Surrogate-model predictions

[ML-r2SCAN+rVV10] Pm-3m MgAu(111) on Pmn21 Cu2HgSiSe4(010) (remark: this method failed a lab check: work of separation): interfacial work of separation = 0.88 J/m²
[ML-r2SCAN+rVV10] NbRh3(111) (Pm-3m)/MoSi2(110) (I4/mmm) interface: interfacial work of separation = 4.91 J/m²
[ML-r2SCAN+rVV10] Zr(10-10) (P63/mmc)/ZnWO4(010) (P2/c) interface (remark: this method failed a lab check: work of separation): interfacial work of separation = 2.54 J/m²
[ML-r2SCAN+rVV10] CdTe(110) (F-43m)/BaAgSb(10-10) (P63/mmc) interface: interfacial work of separation = 0.72 J/m²
[ML-r2SCAN+rVV10] La(111) deposited on ZrO2-ended BaZrO3(001) (remark: this method failed a lab check: a work of adhesion's change between two substrates): interfacial work of separation = 1.67 J/m²
[ML-r2SCAN+rVV10] BaAu2O4(101) (I41/a)/MgF2(110) (P42/mnm) interface: interfacial work of separation = 0.82 J/m²
[ML-r2SCAN+rVV10] Ti3SiC2(0001) (P63/mmc)/B6As(0001) (R-3m) interface (remark: this method failed a lab check: work of separation): interfacial work of separation = 5.48 J/m²
[ML-r2SCAN+rVV10] TiSe(10-10) (P63/mmc)/Cr(100) (Im-3m) interface: interfacial work of separation = 1.94 J/m²
[ML-r2SCAN+rVV10] ThIr5(0001) (P6/mmm)/TaSi2(0001) (P6422) interface: interfacial work of separation = 5.84 J/m²
[ML-r2SCAN+rVV10] HfMo2(110) (Fd-3m)/FeSi(110) (P213) interface (remark: this method failed a lab check: work of separation): interfacial work of separation = 4.82 J/m²
[ML-r2SCAN+rVV10] Ge(110) (Fd-3m)/HfS3(001) (P21/m) interface: interfacial work of separation = 0.47 J/m²
[ML-r2SCAN+rVV10] NdHg(110) (Pm-3m)/GeSb2Te4(0001) (R-3m) interface (remark: this method failed a lab check: work of separation): interfacial work of separation = 1.22 J/m²
[ML-r2SCAN+rVV10] GaAs(100) (F-43m)/AlInAs2(112) (P-4m2) [zincblende (110)] interface: interfacial work of separation = 1.04 J/m²
[ML-r2SCAN+rVV10] LaRh(001) (Cmcm)/LaB6(111) (Pm-3m) interface: interfacial work of separation = 1.84 J/m²
[ML-r2SCAN+rVV10] NdScO3(100) (Pnma)/MgAl2O4(110) (Fd-3m) interface: interfacial work of separation = 2.83 J/m²
[ML-r2SCAN+rVV10] RuAl(110) (Pm-3m)/SrN6(011) (Fddd) interface (remark: this method failed a lab check: work of separation): interfacial work of separation = 0.78 J/m²
[ML-r2SCAN+rVV10] Fm-3m Ir(111) on F-43m InP(111)A (remark: this method failed a lab check: work of separation): interfacial work of separation = 3.37 J/m²
[ML-r2SCAN+rVV10] TiTc(100) (Pm-3m)/Mo2N(001) (I41/amd) interface: interfacial work of separation = 6.18 J/m²
[ML-r2SCAN+rVV10] Pa-3 MgSe2(110) on Fm-3m K2S(110): interfacial work of separation = 0.65 J/m²
[ML-r2SCAN+rVV10] Ti2GaN(0001) (P63/mmc)/RbHoS2(0001) (R-3m) interface (remark: this method failed a lab check: work of separation): interfacial work of separation = 0.37 J/m²
[ML-r2SCAN+rVV10] Cmcm LaRh(010) on P63/mmc TaS2(0001): interfacial work of separation = 1.94 J/m²
[ML-r2SCAN+rVV10] La(111) (Fm-3m)/TaSi2(10-10) (P6422) interface: interfacial work of separation = 3.09 J/m²
[ML-r2SCAN+rVV10] Fm-3m LaH2(111) on I-4 ZnGa2S4(100) (remark: this method failed a lab check: work of separation): interfacial work of separation = 1.36 J/m²
[ML-r2SCAN+rVV10] P-3m1 HfTe2(0001) on Pm-3m MgAu(111): interfacial work of separation = 0.76 J/m²
[ML-r2SCAN+rVV10] MoB(001) (I41/amd)/AlN(10-10) (P63mc) interface (remark: this method failed a lab check: work of separation): interfacial work of separation = 2.24 J/m²
[ML-r2SCAN+rVV10] AuZn(100) (Pm-3m)/TiSi(110) (Pnma) interface: interfacial work of separation = 2.33 J/m²
[ML-r2SCAN+rVV10] ThGe(100) (Fm-3m)/V(111) (Im-3m) interface: interfacial work of separation = 2.86 J/m²
[ML-r2SCAN+rVV10] I4/mmm MoSi2(101) on F-43m InP(100) (remark: this method failed a lab check: work of separation): interfacial work of separation = 2.25 J/m²
[ML-r2SCAN+rVV10] TaRu(101) (P4/mmm)/LaCuO3(10-14) (R-3c) interface: interfacial work of separation = 5.34 J/m²
[ML-r2SCAN+rVV10] P63/mmc La(0001) on P42/mnm MoO2(101): interfacial work of separation = 3.12 J/m²
[ML-r2SCAN+rVV10] Dy(10-10) (P63/mmc)/Ba2HfS4(001) (I4/mmm) interface (remark: this method failed a lab check: work of separation): interfacial work of separation = 1.15 J/m²
[ML-r2SCAN+rVV10] Li(110) (Im-3m)/InSe(0001) (P63/mmc) interface (remark: this method failed a lab check: work of separation): interfacial work of separation = 1.13 J/m²